Estimates, from a fitted model

# ML-estimated shear modulus G [GPa]; ML-estimated highest Γ-point phonon frequency [cm⁻¹]; ML-estimated bulk modulus [GPa]
V$_{2}$S$_{5}$ 24.9, 548, 40.8
AgSbBr$_{6}$ 6.6, 216, 14.4
Na$_{2}$Cd$_{3}$GeAs$_{4}$ 19.1, 252, 41.7
Cu$_{2}$Al$_{0.02}$Si$_{0.98}$Se$_{3}$ 26.4, 445, 68
Ta$_{2}$PtC [#194] 118, 579, 289
Hf$_{3}$Si$_{2}$Sn 81, 394, 140
ZnPdO$_{3}$ 63, 623, 174
Ti$_{3}$Si$_{0.4}$Ge$_{0.6}$C$_{2}$ 133, 683, 174
GdCr$_{2}$ 33.4, 262, 82
Nb$_{0.4}$Mn$_{0.6}$N$_{0.98}$ 117, 612, 198